Surrogate-model predictions

compound & case & theory & remark & (+1/0) thermodynamic transition level above the valence band edge [eV] \\
\hline
diamond cubic Si & vacancy–cobalt defect pair ($\mathrm{V_{Si}}$–$\mathrm{Co_{i}}$) & ML-HSE06 & shallow levels aren't counted & 0.13 \\